Surrogate-model predictions for possibly hypothetical materials (not first-principles results):

crystal  symmetry  system  method  remark  result
Pt2YSrP2  P-3m1, #164  -  ML-r2SCAN meta-GGA  -  CIE 1976 lightness 72.1
Mg6CuAs  Amm2  -  ML-r2SCAN meta-GGA  -  Im ε_inter at ħω = 1.5 eV 36.2
NiTiGe2  P63/mmc, #194  neutral missing Ni atom  ML-r2SCAN meta-GGA  -  vacancy-induced change in total magnetic moment 0.004 Bohr magnetons
CaPt4In6  I-42m  -  ML-r2SCAN meta-GGA  -  min. plasma freq. 2.58 eV
Ga2HfSe4S  Cc, #9  -  ML-r²SCAN+rVV10 and r²SCAN  -  maximum e_33 over all directions 0.16 C m⁻²
C19I16  Pmc21, #26  -  ML-r²SCAN+SOC  -  conduction band spin-splitting energy 0.4 meV
yttrium(0001)/Mg-terminated potassium magnesium fluoride (001)  -  -  ML-r²SCAN+rVV10  this method failed a lab check  Young's contact angle 107 deg
Ta2CaS6  C2/m  -  ML-r²SCAN+rVV10  -  bulk modulus 29 GPa